Task: estimate the ML-HSE06 + SOC result for Ge0.875Sn0.125/Si0.375Ge0.625 on Si(110) (remark: this method failed a lab check).
Answer: valence-band offset (Ge0.875Sn0.125 minus Si0.375Ge0.625) 0.7 eV

Q: What does ML-HSE06 + SOC give for Si0.125Ge0.875/AlAs on Si0.25Ge0.75(001) (remark: this method failed a lab check)?
A: The valence-band offset (Si0.125Ge0.875 minus AlAs) is 1.1 eV.